At the ML-r2SCAN+rVV10 with HSE06 band edges level, monolayer arsenene on Nb(110) (remark: this method failed a lab check) shows an n-type barrier height of 0.86 eV.
According to ML-HSE06 + SOC, the InxAl1−xP (x = 0.625)/Ge1−xSnx (x = 0.125) heterojunction grown on Ge(110) (remark: this method failed a lab check) has a valence band offset of In0.625Al0.375P with respect to Ge0.875Sn0.125 of -1.40 eV.